Rough figures, taken from calculations and perturbed at random.

With exchange and correlation described by approximate r2SCAN, the monovacancy formation energy for diffusion of the Cu_Ag-V_Ag complex in metallic silver (Fm-3m, fcc) is about 0.9 eV.
Q: What is the approximate r2SCAN segregation energy per point defect for the O-doped Mo Σ11(332) GB (interstitial site 2)? A: about -2.79 eV.
The short answer is that the approximate PBE0 binding energy E_b (energy released on pairing) for Al_Ge× + N_O•• → (Al_Ge-N_O)•• for the aluminum–nitrogen complex (Al_Ge–N_O) in alpha-quartz germanium(IV) oxide (remark: Al_Ge–N_O(+2) has rearranged away from the named sites; the host may rearrange around Al_Ge–N_O(+2); the host may rearrange around N_O(+2)) is about 2.4 eV.
When the In_Si defect coordinated to 4 Ti and 4 Si at site 4 in plane 1 of Si/a-Ti0.50Si0.50 junction sample 3 is treated with approximate r2SCAN (VASP, relaxed), the ΔΦ_Bn is about 0.02 eV.
[approximate r2SCAN (VASP, relaxed)] The energy of segregation from the bulk for B in a void of the film (site 1, with 2 Pt as neighbours) at a contact of amorphous Pt0.50Si0.50 on Si, sample 3 is 0.3 eV.
The entry for migration of the hydrogen interstitial in hafnium(IV) oxide (P21/c, monoclinic, q=+1) records the approximate r2SCAN activation barrier for 3D migration (upper bound) as 1.18 eV.
Here the ΔΦ_Bn for As_Si at the a-Ti0.50Si0.50/Si contact (plane 3, site 1, 4 Si neighbours, sample 14) is given by approximate r2SCAN (VASP, relaxed) as -0.14 eV.
Approximate r2SCAN | migration of the zirconium interstitial in carbon (Fd-3m, diamond-cubic, q=0) (remark: r2SCAN's barrier changed by +0.37 eV from the smaller supercell to the larger, so it may not be converged in the cell's size) | migration barrier for 3D diffusion | 3.07 eV
The value we adopt for the approximate PBE0 binding energy E_b (energy released on pairing) for C_O••• + C_O••• → (C_O-C_O)•••••• of C on O's site next to C on O's site in monoclinic HfO2 (P21/c) (remark: C_O–C_O(+6) may not be converged; a level of C_O–C_O may be missing) is 2.42 eV.
This section concerns the interface between the Si0.75Ge0.25 film and the Si(001) substrate (remark: the alloy is an ordered stand-in), whose conduction band discontinuity ΔE_c (positive if higher in Si0.75Ge0.25) in approximate HSE06 is -0.12 eV.
What does approximate HSE06 give for the binding energy E_b (energy released on pairing) for neutral defects of As on Si's site next to O on C's site in 4H-SiC (P63mc)? about 1.35 eV.
